Output of a DFT surrogate (not simulated directly)

Au₃AsS₃ (space group R3c, #161) was studied in ML-r²SCAN (remark: without LO-TO splitting), where its highest-frequency Γ mode without LO–TO splitting equals 373 cm⁻¹.
PaTh₃La₃O₁₃ (space group R3, #146) was studied in ML-r²SCAN (remark: without LO-TO splitting), where its highest-frequency Γ mode without LO–TO splitting equals 619 cm⁻¹.